Surrogate-model predictions

Calculations on P4/mbm Hf3Si2(100) on R-3m YOF(01-12) with estimated r²SCAN+rVV10 (remark: this method failed a lab check: work of separation) yield a work of separation W_sep of 2.1 J/m².

With estimated r²SCAN+rVV10, we obtain for Fd-3m YNi2(100) on I41/amd YSi2(001) a work of separation W_sep of 3.41 J/m².

With estimated r²SCAN+rVV10, we obtain for TiN(100) on Cu3Au(100) a work of separation W_sep of 1.93 J/m².

Calculations on Mo(110) on SnS(100) with estimated r²SCAN+rVV10 (remark: this method failed a lab check: work of separation) yield a work of separation W_sep of 2.22 J/m².

Calculations on NaHoS2(0001) on K2PdCl4(100) with estimated r²SCAN+rVV10 yield a work of separation W_sep of 0.73 J/m².

Calculations on 1T'-MoTe2(001) on NaTmS2(0001) with estimated r²SCAN+rVV10 (remark: this method failed a lab check: work of separation) yield a work of separation W_sep of 0.28 J/m².

With estimated r²SCAN+rVV10, we obtain for SiC(100) (F-43m) on HfPdSn(110) a work of separation W_sep of 4.3 J/m².

With estimated r²SCAN+rVV10, we obtain for MgB2(10-11) on SrCuAs(10-12) (remark: this method failed a lab check: work of separation) a work of separation W_sep of 1.47 J/m².

With estimated r²SCAN+rVV10, we obtain for Pm(0001) on SrCaSi(001) (remark: this method failed a lab check: work of separation) a work of separation W_sep of 1.43 J/m².

Calculations on TiTc(110) on La2BiO2(101) with estimated r²SCAN+rVV10 yield a work of separation W_sep of 2.01 J/m².

Calculations on Fe(110) on Pm(0001) with estimated r²SCAN+rVV10 yield a work of separation W_sep of 3.4 J/m².

With estimated r²SCAN+rVV10, we obtain for FeCo(110) on BaSnO3(110) (remark: this method failed a lab check: work of separation) a work of separation W_sep of 2.5 J/m².

Calculations on NiSb(10-11) on Ho(10-10) with estimated r²SCAN+rVV10 yield a work of separation W_sep of 3.32 J/m².

Calculations on Ni3P(110) on LiGa(110) with estimated r²SCAN+rVV10 yield a work of separation W_sep of 2.22 J/m².

With estimated r²SCAN+rVV10, we obtain for YH2(111) on RuB2(110) a work of separation W_sep of 2.58 J/m².

Calculations on Cu6Sn5(001) on K3OI(100) with estimated r²SCAN+rVV10 (remark: this method failed a lab check: work of separation) yield a work of separation W_sep of 1.21 J/m².